Output of a DFT surrogate for known or invented materials

ML-r2SCAN meta-GGA gives triclinic Co3Ga3Ni2Ta12 (space group #2) an estimated band gap of 0.00 eV.

ML-r2SCAN meta-GGA gives orthorhombic Ba3InN3 (space group #62) an estimated band gap of 0.87 eV.

ML-r²SCAN+rVV10 predicts that monoclinic GaInS (space group #4) has an estimated band gap of 0.00 eV.

ML-r2SCAN meta-GGA predicts that Zn5Ga4Al2 (space group C2/m) has an estimated band gap of 0.00 eV.

ML-r²SCAN+rVV10 gives tetragonal NpO5Rb4 (space group #79) an estimated band gap of 2.02 eV.

ML-r2SCAN meta-GGA predicts that monoclinic Cs3O6PuRb2 (space group #12) has an estimated band gap of 2.13 eV.

ML-r2SCAN meta-GGA gives La12ScIn3 (space group P4/mmm) an estimated band gap of 0.00 eV.

ML-DFT (PBEsol) predicts that cubic BSnY3 (space group #221) has an estimated band gap of 0.00 eV.

ML-r2SCAN meta-GGA predicts that orthorhombic Ag13Al8Ca6Pd3 (space group #38) has an estimated band gap of 0.00 eV.

ML-r2SCAN meta-GGA gives trigonal CrGeO6Sr (space group #149) an estimated band gap of 0.99 eV.

ML-r²SCANh predicts that cubic Mg4N12P6S (space group #217) has an estimated band gap of 6.30 eV.

ML-r2SCAN meta-GGA gives Pt4HgCdB2 (space group I-42m) an estimated band gap of 0.00 eV.

ML-r²SCAN+rVV10 gives MgHg3Te4 (space group I-42m) an estimated band gap of 0.35 eV.

ML-r2SCAN meta-GGA predicts that trigonal AuBi2Rh (space group #164) has an estimated band gap of 0.00 eV.

ML-r2SCAN meta-GGA predicts that orthorhombic Co6Ge2Si3Zn (space group #59) has an estimated band gap of 0.00 eV.

ML-r²SCAN+rVV10 gives orthorhombic SbSeBr (antimony selenobromide) (space group #62) an estimated band gap of 1.68 eV.

ML-r2SCAN meta-GGA predicts that orthorhombic Ca8Sn3Ti21 (space group #74) has an estimated band gap of 0.00 eV.

ML-r2SCAN meta-GGA predicts that hexagonal AlZn2Zr (space group #194) has an estimated band gap of 0.00 eV.

ML-r²SCAN+U predicts that Sr10Ti8MoWO30 (space group Im-3) has an estimated band gap of 0.00 eV.

ML-r2SCAN meta-GGA gives orthorhombic AsHO3 (space group #43) an estimated band gap of 3.92 eV.

ML-r2SCAN meta-GGA predicts that orthorhombic CaCdCuLiS4 (space group #33) has an estimated band gap of 0.09 eV.

ML-r2SCAN meta-GGA predicts that tetragonal B4Rh4Y (space group #86) has an estimated band gap of 0.00 eV.

ML-r2SCAN meta-GGA gives tetragonal MoSc9Si2 (space group #123) an estimated band gap of 0.00 eV.

ML-r²SCAN+rVV10 predicts that triclinic C18H20YV2O10S2 (space group #2) has an estimated band gap of 1.55 eV.